Rough figures, taken from calculations and perturbed at random

Within approximate HSE06, the 1NN complex of Mo on the W sublattice with N occupying one S site in bulk 2H-WS2 is found to have a binding energy (positive if they attract) (Fermi level at the conduction band's bottom) of -0.07 eV.

Within approximate HSE06, W on Hf's site next to interstitial H in HfZrO4 (Pc) (an ordered alloy) is found to have a binding energy of the neutral pair of 1.96 eV.

Sb_i in the +5 charge state in Al2O3 (corundum) was studied in approximate r2SCAN (remark: In r2SCAN a form with the displaced host atom further from the guest, or the host further rearranged, lies up to 0.7 eV below the lowest compact form), where its migration barrier (in all three dimensions) equals 4.46 eV.

Within approximate HSE06, Hf at a site normally held by Y directly beside N occupying one O site in cubic Y2O3 is found to have a binding energy evaluated at mid-gap of 0.66 eV.

The Cr interstitial carrying total charge +3 in CaF2 (Fm-3m) (fluorite-type, unpaired electrons: 3) was studied in approximate r2SCAN, where its migration enthalpy (in all three dimensions) equals 1.96 eV.

Mobile interstitial Cu in the +1 charge state in Si2N2O (orthorhombic) was studied in approximate r2SCAN, where its migration barrier (along [0 0 1]) equals 0.55 eV.

Within approximate HSE06, bismuth at a silicon site paired with a nitrogen atom at an interstitial site in Si-I is found to have a binding energy (positive if they attract) (Bi_Si(+1) + N_i(-1) → Bi_Si–N_i(0)) of 1.06 eV.

The Zn_Ga-Zn_Ga pair in zinc-blende GaP was studied in approximate HSE06, where its -1/-2 level, VBM-referenced equals 0.71 eV.

The first-neighbour pair formed by a single In atom replacing Ge and a single C atom replacing Ge in diamond-cubic Ge was studied in approximate HSE06, where its binding energy with pair and constituents neutral equals 0.85 eV.

Within approximate HSE06, La replacing a Hf atom beside substitutional Ba on the Hf sublattice in monoclinic HfO2 (P21/c) (remark: the host may rearrange around Ba_Hf–La_Hf(0); the host may rearrange around Ba_Hf(0)) is found to have a binding energy, neutral complex from neutral partners of 0.62 eV.

Sr on La's site next to a vacancy of O in rhombohedral LaAlO3 (R-3c) was studied in approximate HSE06, where its pair binding energy at total charge 0 equals 0.52 eV.

A Ga atom occupying a Zr site paired with a Mg atom occupying a Zr site in monoclinic ZrO2 (P21/c) was studied in approximate HSE06 (remark: the host may rearrange around Ga_Zr–Mg_Zr(0)), where its binding energy (positive if they attract) (between neutral defects) equals 0.93 eV.